Surrogate-model predictions for known or invented materials (not calculations).

compound, space group, system, theory, remark, result
Li1 Na2 Sb1, "Cmcm, orthorhombic", -, ML-HSE06, -, estimated bandgap 1.36 eV
Ni1 Ta4 V1, "P1, triclinic", -, "ML-r2SCAN, from the Fermi surface", -, ⟨ħω_p⟩ 2.75 eV
Al8 Fe3 Mg1 S16, "P1̄, triclinic", "iron–aluminum anti-site defect pair, charge: 0", ML-r²SCAN, -, ΔE for site exchange of a nearby atom pair 0.34 eV
Au1 Fe3 Ni12, "P4/mmm, tetragonal", -, ML-r²SCAN, -, formation energy -0.07 eV per atom
O1 Pb2 Ti2, "P3̄m1, trigonal", (011̄2) surface, ML-r²SCAN, -, vacuum work function 3.91 eV
Co2 Cr4 O18 Ti3 Zn3, "R3, rhombohedral", -, ML-r2SCAN+U, -, effective mass of electrons 6.5 mₑ
Li4 Nb3 O12 Sb1, "R3, rhombohedral", Si_Sb, ML-r2SCAN with HSE06 band edges, further charges may be stable, donor level (+1/0) above E_v 1.39 eV
NdPdBi (110) (F4̄3m) grown on FePt (001) (P4/mmm), -, -, ML-r2SCAN+rVV10, this method failed a lab check, work of interfacial separation 2.84 J/m²
interface between Cu₂Sb and SiGe (110), -, -, ML-r2SCAN with HSE06 band edges, this method failed a lab check, Schottky barrier Φ_n 0.73 eV
Fe5 O9 Sm1, "P1, triclinic", -, ML-r²SCAN, -, static relative permittivity 24.4
ZrO₂-Al₂O₃ glass (molar ratio 90.1:9.9), -, -, ML-r2SCAN with HSE06's shift, a learned potential made the glass; this method failed a lab check, estimated optical gap E_opt from Tauc extrapolation 5.17 eV
As1 Hf12 O3 P2, "P2/m, monoclinic", (012) surface, ML-r²SCAN, -, surface formation energy 1.87 J/m²